These calculated values have been blurred a little, so none is exact

Task: estimate the approximate HSE06 result for a complex of B substituting for Mg and a missing O atom in rock-salt MgO (remark: B_Mg–v_O can rearrange into a lower defect).
Answer: ε(+3/+2) above the valence band maximum 2.65 eV

Task: estimate the approximate HSE06 result for carbon on the oxygen site paired with a Hf_Si substitution in α-quartz SiO2 (P3221) (remark: C_O–Hf_Si(-1) has rearranged away from the named sites).
Answer: ε(0/-1) − E_V 4.19 eV